* BeCd₃Te₄ (I4̄2m, tetragonal), Ir substitutional on Be: ML-r2SCAN+rVV10 with HSE06 band edges (remark: further charges may be stable) (0/-) acceptor level above the valence band 1.25 eV
* V₂O₅ (divanadium pentoxide) (Pnma, orthorhombic), Si substitutional on vanadium: ML-r2SCAN+rVV10 with HSE06 band edges (remark: further charges may be stable) (0/-) acceptor level above the valence band 2.01 eV
* ordered CdSn₀.₅Si₀.₅P₂ (I4̄, tetragonal), Mn substitutional on Sn: ML-r2SCAN with HSE06 band edges (remark: further charges may be stable) (0/-) acceptor level above the valence band 0.65 eV
* Al₂Cu₃GaS₆ (C2, monoclinic), S vacancy: ML-r2SCAN with HSE06 band edges (remark: further charges may be stable) (0/-) acceptor level above the valence band 1.96 eV
* AgCdF₆Ga (P3̄1c, trigonal), antisite Ga on the F sublattice: ML-DD-RSH-CAM (remark: further charges may be stable) (0/-) acceptor level above the valence band 5.39 eV
* ZnSnSb2 (I-42d), In on Sn's site: ML-DD-RSH-CAM (remark: further charges may be stable) (0/-) acceptor level above the valence band 0.00 eV
* Ba₂MgP₂ (Cmc2₁, orthorhombic), P interstitial: ML-HSE06 hybrid DFT (remark: further charges may be stable) (0/-) acceptor level above the valence band 0.96 eV
* Ge₃Rh₂Se₃ (R3̄, rhombohedral), N substitutional on Se: ML-HSE06 hybrid DFT (remark: further charges may be stable) (0/-) acceptor level above the valence band 0.03 eV
* GeHf₃O₈ (I4̄2m, tetragonal), Ti substitutional on Hf: ML-HSE06 hybrid DFT (remark: further charges may be stable) (0/-) acceptor level above the valence band 4.03 eV
* Ca₄Ga₇S₁₆Sb (Fddd, orthorhombic), antisite Ga on the S sublattice: ML-DD-RSH-CAM (remark: further charges may be stable) (0/-) acceptor level above the valence band 2.26 eV
* CaSiO₃ (monocalcium silicate) (C2/c, monoclinic), Se substitutional on O: ML-r2SCAN with HSE06 band edges (remark: further charges may be stable) (0/-) acceptor level above the valence band 5.75 eV
* SbPO₄ (antimony orthophosphate) (P2₁/m, monoclinic), Sn substitutional on Sb: ML-DD-RSH-CAM (remark: further charges may be stable) (0/-) acceptor level above the valence band 2.81 eV
* laurionite-type barium hydroxide iodide, K substitutional on Ba: ML-r2SCAN+rVV10 with HSE06 band edges (remark: further charges may be stable) (0/-) acceptor level above the valence band 1.15 eV
* C₃N₆ScY (R3̄c, rhombohedral), Ni substitutional on Sc: ML-r2SCAN with HSE06 band edges (remark: further charges may be stable) (0/-) acceptor level above the valence band 1.47 eV
* KMgF₃ (potassium trifluoromagnesate) (Pm3̄m, cubic), Li substitutional on Mg: ML-HSE06 hybrid DFT (remark: further charges may be stable) (0/-) acceptor level above the valence band 1.20 eV
* As₂HgS₄ (P1, triclinic), Li substitutional on Hg: ML-r2SCAN+rVV10 with HSE06 band edges (remark: further charges may be stable) (0/-) acceptor level above the valence band 0.30 eV
* Ga₅S₃Sb₃ (Pmm2, orthorhombic), antisite Sb on the S sublattice: ML-r2SCAN with HSE06 band edges (remark: further charges may be stable) (0/-) acceptor level above the valence band 0.16 eV
* GaN₄SbY₂ (Pmn2₁, orthorhombic), antisite Y on the Ga sublattice: ML-DD-RSH-CAM (remark: further charges may be stable) (0/-) acceptor level above the valence band 2.02 eV
* TiO₂ (titanium(IV) oxide) (C2/m, monoclinic), Tl substitutional on Ti: ML-HSE06 hybrid DFT (remark: further charges may be stable) (0/-) acceptor level above the valence band 1.38 eV
* NaAgFe2S4 (I-4), interstitial Ag: ML-DD-RSH-CAM (remark: further charges may be stable) (0/-) acceptor level above the valence band 2.60 eV
* Mo2SeS3 (Pm), Zr on Mo's site: ML-r2SCAN+rVV10 with HSE06 band edges (remark: further charges may be stable) (0/-) acceptor level above the valence band 0.17 eV
* SrGa₂O₄ (strontium gallate) (P2₁, monoclinic), O interstitial: ML-DD-RSH-CAM (remark: further charges may be stable) (0/-) acceptor level above the valence band 4.33 eV
* BiCs₅O₁₆Te₄ (C2/c, monoclinic), N substitutional on O: ML-HSE06 hybrid DFT (remark: further charges may be stable) (0/-) acceptor level above the valence band 1.91 eV
* PdSeO3 (C2/m), C on O's site: ML-HSE06 hybrid DFT (remark: further charges may be stable) (0/-) acceptor level above the valence band 1.54 eV
* GaSb (gallium(III) antimonide) (P6₃mc, hexagonal), Mg substitutional on Ga: ML-PBE0 (remark: further charges may be stable) (0/-) acceptor level above the valence band 0.02 eV
* As₇Ga₁₃Ge₄Te₄ (C2/c, monoclinic), As vacancy: ML-HSE06 hybrid DFT (remark: further charges may be stable) (0/-) acceptor level above the valence band 0.34 eV
* ZnGa₂Se₄ (zinc selenogallate) (I4̄, tetragonal), Cl substitutional on Se: ML-HSE06 hybrid DFT (remark: further charges may be stable) (0/-) acceptor level above the valence band 2.23 eV
* SrSnO3 (I4/mcm), Zr on Sn's site: ML-r2SCAN with HSE06 band edges (remark: further charges may be stable) (0/-) acceptor level above the valence band 4.27 eV
* Cu₈Nb₂Rb₂SnTe₁₂ (P1̄, triclinic), N substitutional on Te: ML-r2SCAN+rVV10 with HSE06 band edges (remark: further charges may be stable) (0/-) acceptor level above the valence band 0.14 eV
* Cu₂GeHgS₄ (I4̄2m, tetragonal), Li substitutional on Hg: ML-r2SCAN with HSE06 band edges (remark: further charges may be stable) (0/-) acceptor level above the valence band 0.03 eV
* N₃NbSr₂ (C2/c, monoclinic), W substitutional on Nb: ML-r2SCAN with HSE06 band edges (remark: further charges may be stable) (0/-) acceptor level above the valence band 3.07 eV
* Ag₃AsSe₄ (Pmn2₁, orthorhombic), antisite As on the Se sublattice: ML-HSE06 hybrid DFT (remark: further charges may be stable) (0/-) acceptor level above the valence band 0.44 eV